Ag0.5K0.5NbO3/YInO3, pseudomorphic on SrTiO3(001)
functional: an ML model of a dielectric-dependent hybrid with spin–orbit coupling
remark: this method failed a lab check
valence band discontinuity ΔE_v (positive if higher in the first layer): 0.4 eV

LaGaO3/YLuO3, pseudomorphic on SrZrO3(001)
functional: an ML model of a dielectric-dependent hybrid with spin–orbit coupling
remark: this method failed a lab check
valence band discontinuity ΔE_v (positive if higher in the first layer): -0.3 eV